Machine-learning estimates, not calculations

When Cu on Hf's site next to interstitial K in monoclinic HfO2 (P21/c) is calculated with ML-estimated HSE06 (remark: shallow levels aren't counted), the location of ε(-1/-2) above the valence band edge is 2.83 eV. We ran ML-estimated HSE06 on a nitrogen vacancy beside selenium replacing a nitrogen atom in β-Si3N4 and found that its binding energy (positive if they attract) (Se_N(0) + v_N(-1) → Se_N–v_N(-1)) is 2.17 eV. We ran surrogate HSE06 on the As_N-P_Ga complex in wurtzite GaN and found that its binding energy (positive if they attract) (between neutral defects) is 1.09 eV. When the nearest-neighbour configuration of a single In atom replacing Zr and Ga substituting for Hf in Hf0.5Zr0.5O2 in hafnia's polar orthorhombic form, with Hf and Zr in alternate (001) planes is calculated with ML-estimated HSE06, the binding energy of the complex formed via Ga_Hf(-1) + In_Zr(-1) → Ga_Hf–In_Zr(-2) is -0.01 eV. When a Be atom at an interstitial site next to an extra, interstitial H atom in anatase TiO2 is calculated with surrogate HSE06, the association energy for Be_i(+2) + H_i(+1) + 2 e⁻ → Be_i–H_i(+1) is -0.11 eV. We ran ML-estimated r2SCAN on the +1 state of interstitial Sc in SiC (3C) and found that its diffusion barrier is 2.01 eV. When a complex of F in place of one O atom and Sr at an In site in bixbyite In2O3 is calculated with ML-HSE06, the stabilization energy of the pair in F_O(+1) + Sr_In(0) → F_O–Sr_In(+1) is 0.48 eV. We ran ML-r2SCAN on the Si_O-V_O pair carrying total charge -2 in Al2O3 (R-3c) (corundum) and found that its migration energy is 4.96 eV. When the Ga_O-Ge_Zn complex in wurtzite ZnO is calculated with ML-predicted HSE06, the binding energy of the pair in charge state +5 is -1.78 eV. When Cu on Hf's site next to interstitial vanadium (V, which isn't a vacancy) in HfSiO4 (I41/amd) is calculated with estimated HSE06 (remark: shallow levels aren't counted), the double acceptor level (2-/-) above Ev is 4.89 eV. We ran estimated HSE06 on the O_N-Ni_i complex in wurtzite AlN and found that its binding energy when E_F lies at the valence band's top is -1.62 eV. When a single C interstitial and substitutional Si on the Ga site on neighbouring sites in β-Ga2O3 is calculated with ML-predicted HSE06 (remark: shallow levels aren't counted), the ε(+2/+1) above the valence band maximum is 2.88 eV. When substitutional P on the Si sublattice paired with a Co interstitial in silicon is calculated with ML-HSE06, the energy gain upon P_Si(+1) + Co_i(0) + e⁻ → P_Si–Co_i(0) is 0.24 eV. We ran ML-HSE06 on a complex of interstitial manganese and an extra, interstitial oxygen atom in diamond-cubic Ge (Fd-3m) (remark: shallow levels aren't counted) and found that its +2/+1 thermodynamic level (from VBM) is 0.12 eV. We ran ML-HSE06 on an extra Cu atom between lattice sites paired with Te on the O sublattice at nearest-neighbour distance in α-SnO and found that its charge-neutral pair binding energy is 0.18 eV. When substitutional gallium on the zirconium sublattice next to molybdenum at a zirconium site in monoclinic ZrO2 is calculated with ML-estimated HSE06 (remark: shallow levels aren't counted), the transition level above valence band (+2/+1) is 0.41 eV. When chlorine in place of one oxygen atom next to nickel at a germanium site in quartz-type GeO2 is calculated with ML-predicted HSE06, the pair binding energy (Cl_O(+1) + Ni_Ge(-2) → Cl_O–Ni_Ge(-1)) is 2.72 eV. We ran ML-predicted HSE06 on a nearest-neighbor pair of an O_i interstitial and aluminum on the silicon site in zinc-blende SiGe (an ordered alloy) and found that its binding energy (positive if they attract) (Al_Si(-1) + O_i(0) → Al_Si–O_i(-1)) is 0.17 eV. When the interstitial Au atom carrying total charge +1 in BeO (P63mc) (wurtzite) is calculated with ML-HSE06, the migration barrier is 0.79 eV. We ran ML-predicted HSE06 on interstitial F adjacent to one Sb atom in place of a host Sn atom in rutile SnO2 and found that its binding energy for all-neutral constituents is 2.31 eV. When Ga substituting for O directly beside substitutional Cl on the O site in cubic Sc2O3 (Ia-3) is calculated with estimated HSE06, the complex binding energy, Cl_O(0) + Ga_O(-2) → Cl_O–Ga_O(-2) is 1.41 eV. When fluorine at an oxygen site beside carbon on the oxygen site in tetragonal SrTiO3 (I4/mcm) is calculated with ML-HSE06 (remark: shallow levels aren't counted), the +5/+1 thermodynamic level (from VBM) is 2.6 eV. When substitutional Sn on the Si sublattice beside Cu replacing a Si atom in α-quartz SiO2 is calculated with surrogate HSE06, the equilibrium binding energy at the conduction band's bottom is -1.2 eV. We ran estimated HSE06 on Fe at a site normally held by In with Mg at a site normally held by In as its nearest neighbour in zinc-blende InP and found that its energy lowering upon pairing, Fe_In(-1) + Mg_In(-1) → Fe_In–Mg_In(-2) is -0.3 eV. When F on Te's site next to Sn on Cd's site in zinc-blende CdTe is calculated with ML-HSE06, the binding energy for all-neutral constituents is 0.88 eV. When an extra, interstitial Cr atom beside a Mg_Ga substitution in ZB GaAs is calculated with ML-estimated HSE06, the binding energy (positive if they attract) (Mg_Ga(-1) + Cr_i(+1) → Mg_Ga–Cr_i(0)) is 0.54 eV. We ran estimated HSE06 on a single Mo atom replacing Ga and the Te_As substitutional defect on neighbouring sites in CuAu-I ordered InGaAs2 (P-4m2) (an ordered alloy) and found that its binding energy, neutral complex from neutral partners is 0.15 eV. When the Nb_Y-C_i complex in cubic Y2O3 is calculated with surrogate HSE06 (remark: shallow levels aren't counted), the E(+4/+2) − E_VBM is 1.96 eV. When a sodium atom occupying an indium site paired with a N_i interstitial in crystalline InGaZnO4, with Ga and Zn ordered in rows is calculated with ML-HSE06 (remark: shallow levels aren't counted), the thermodynamic +1/0 level above the valence band is 1.07 eV.